Surrogate-model predictions

Compound & Space group & Case & Theory & Result \\
\hline
θ-Al2O3 & - & Si on the Al sublattice in the first coordination shell of the Na interstitial & estimated HSE06 & energy released by the reaction Si_Al(+1) + Na_i(+1) → Si_Al–Na_i(+2) -0.45 eV \\
ZnTe & F-43m & H interstitial beside In substituting for Zn & surrogate HSE06 & binding energy in the neutral charge state 2.81 eV \\